1. F6Fr2LiW (Fm-3m): ML-HSE predicted bandgap 3.7 eV
2. monolayer MoS2/Bi(0001) interface: ML-r2SCAN+rVV10 with HSE06 band edges (remark: this method failed a lab check) n-type SBH 0.2 eV